These calculated values have been blurred a little, so none is exact

Crystal  Space group  Case  Method  Remark  Result
monoclinic HfO2  P21/c  Sc on Hf's site next to Y on Hf's site  approximate HSE  the host may rearrange around Sc_Hf–Y_Hf(+1)  donor ionization energy (1+/0) 5.23 eV
4H-CSi  -  Ge_Si–B_Si complex  approximate HSE  -  binding energy for (B_Si–Ge_Si)× formed from B_Si× + Ge_Si× (positive if bound) 0.08 eV